Estimates, from a fitted model

For each compound: ML-estimated Debye θ [kelvin]; ML-estimated volume per atom [Å³ per atom]
Cu3Rh is 331 12.30
PrAuSb0.68In0.32 is 208 25.1
K0.9Na0.1Si (P-1) is 242 30.8
Co1.39Fe0.61CrPt is 384 12.70
Er0.3Mg0.7 is 280 25.3
TiNi2 is 440 12.41
Na2V2Sb2O is 228 19.62
BeSb is 361 19.03